These calculated values have been blurred a little, so none is exact

approximate r²SCAN run on cubic Y₃Al₅O₁₂ (No. 230), Brᵢ diffusion, garnet, 1- charge state (remark: In r2SCAN a form with the displaced host atom further from the guest, or the host further rearranged, lies up to 0.9 eV below the lowest compact form) finished: barrier to long-range migration in three dimensions = 1.29 eV
approximate r²SCAN run on monoclinic HfO₂ (No. 14), Y–vacancy pair moving on the Hf sublattice, monoclinic, 5- charge state (remark: The guest and the vacancy have formal charges of one sign, so they may repel, and be kept together only by the definition) finished: energy barrier for migration along [0 0 1] = 2.03 eV
approximate HSE06 run on cubic Ge (No. 227), Asᵢ diffusion, diamond-cubic, 1+ charge state finished: barrier to long-range migration in three dimensions = 0.39 eV
approximate HSE06 run on cubic SiGe (No. 216), Cuᵢ diffusion, ordered zinc-blende, neutral charge state, unpaired electrons: 1 (remark: At the lowest form or the saddle a carrier is only weakly bound, and spreads over much of the supercell; The lowest form's or the saddle's largest moves, in the smaller cell and then in HSE06, add up to over 0.8 Å, so HSE06's value is less sure) finished: barrier to long-range migration in three dimensions = 0.71 eV
approximate r²SCAN run on hexagonal WSe₂ (No. 194), Agᵢ diffusion, bulk 2H, 1+ charge state finished: 2D migration barrier in the (0 0 1) plane = 0.45 eV
approximate r²SCAN run on BAs (F-43m), Zn migration by the interstitial mechanism, zinc-blende, charge +2 finished: barrier to long-range migration in three dimensions = 1.19 eV
approximate r²SCAN run on tetragonal SnO (No. 129), Hᵢ diffusion, tetragonal, 1+ charge state finished: 2D migration barrier in the (0 0 1) plane = 1 eV
approximate r²SCAN run on hexagonal AlN (No. 186), C–vacancy pair moving on the N sublattice, wurtzite, neutral charge state finished: 2D migration barrier in the (0 0 1) plane = 4.71 eV
approximate HSE06 run on cubic BN (No. 216), Sbᵢ diffusion, zinc-blende, 1- charge state finished: barrier to long-range migration in three dimensions = 5.3 eV
approximate HSE06 run on cubic MgO (No. 225), Liᵢ diffusion, rock-salt, 1+ charge state finished: barrier to long-range migration in three dimensions = 1.56 eV
approximate HSE06 run on In2O3 (Ia-3), Br migration by the interstitial mechanism, bixbyite, charge +1 finished: barrier to long-range migration in three dimensions = 1.08 eV
approximate r²SCAN run on tetragonal SrTiO₃ (No. 140), Asᵢ diffusion, tetragonal, 5+ charge state finished: barrier to long-range migration in three dimensions = 1.53 eV
approximate r²SCAN run on trigonal La₂O₃ (No. 164), Auᵢ diffusion, hexagonal, 1+ charge state finished: 2D migration barrier in the (0 0 1) plane = 0.62 eV
approximate r²SCAN run on cubic Y₂O₃ (No. 206), interstitial vanadium diffusion, bixbyite, 2+ charge state, unpaired electrons: 3 finished: barrier to long-range migration in three dimensions = 2.13 eV
approximate HSE06 run on cubic ZnSe (No. 216), Li–vacancy pair moving on the Zn sublattice, zinc-blende, 3- charge state (remark: The guest and the vacancy have formal charges of one sign, so they may repel, and be kept together only by the definition) finished: barrier to long-range migration in three dimensions = 0.85 eV
approximate r²SCAN run on tetragonal SnO₂ (No. 136), Brᵢ diffusion, rutile, 1- charge state (remark: In r2SCAN a form with the displaced host atom further from the guest, or the host further rearranged, lies up to 0.5 eV below the lowest compact form) finished: energy barrier for migration along [0 0 1] = 0.6 eV
approximate r²SCAN run on cubic Nb (No. 229), Cᵢ diffusion, bcc finished: barrier to long-range migration in three dimensions = 1.54 eV
approximate HSE06 run on monoclinic HfZrO₄ (No. 7), Brᵢ diffusion, ordered ferroelectric, 1+ charge state finished: energy barrier for migration along [0 0 1] = 1.23 eV
approximate HSE06 run on cubic GaSb (No. 216), Al–vacancy pair moving on the Ga sublattice, zinc-blende, 3- charge state finished: barrier to long-range migration in three dimensions = 2.56 eV
approximate HSE06 run on cubic CaF₂ (No. 225), Kᵢ diffusion, fluorite-type, 1+ charge state finished: barrier to long-range migration in three dimensions = 1.83 eV